Rough figures, taken from calculations and perturbed at random

monoclinic HfO2, W_Hf-V_O complex by approximate HSE06 → equilibrium binding energy at mid-gap -0.16 eV